Machine-learning estimates, not calculations

When a vanadium interstitial defect next to a scandium vacancy in bixbyite scandium sesquioxide is calculated with ML-hybrid DFT (HSE06), the pair binding energy (isolated defects minus complex) for V<sub>Sc</sub> (q = -1) + vanadium<sub>i</sub> (q = +3) -> (V<sub>Sc</sub>–vanadium<sub>i</sub>) (q = +2) is 3.5 eV.
We ran surrogate hybrid DFT (HSE06) on lithium incorporated on the hafnium sublattice next to carbon incorporated on the oxygen sublattice in ordered Hf<sub>0.5</sub>Zr<sub>0.5</sub>O<sub>2</sub> in Pc (ordered alloy) (remark: shallow levels aren't counted) and found that its (0/+1) charge transition level above the VBM is 3.74 eV.
We ran estimated hybrid DFT (HSE06) on sodium incorporated on the hafnium sublattice next to indium incorporated on the hafnium sublattice in monoclinic hafnium(IV) oxide and found that its pair binding energy (isolated defects minus complex) for neutral defects is 0.86 eV.
We ran ML-hybrid DFT (HSE06) on N on Si's site next to Sb on Si's site in zinc-blende SiGe in F-43m (an ordered alloy) and found that its pair binding energy (isolated defects minus complex) for E<sub>F</sub> = E<sub>v</sub> + E<sub>g</sub>/2 is 0.44 eV.